strontium chromium niobium oxide (Sr$_{2}$CrNb$_{2}$O$_{8}$) (space group P$\bar{1}$) by ML-r2SCAN+U shifted to the HSE06 gap → long-wavelength refractive-index anisotropy 0.096
lithium yttrium manganese hydride (Li$_{2}$YMnH$_{8}$) (space group P$\bar{3}$c1) by ML-r²SCAN → energy separation between the two lowest conduction bands 0.75 eV